Neural-network predictions for possibly hypothetical materials (not simulated directly).

According to ML-r2SCAN+rVV10, monoclinic C$_{20}$H$_{14}$OS (P2$_1$/m) has a compression modulus of 12.3 GPa.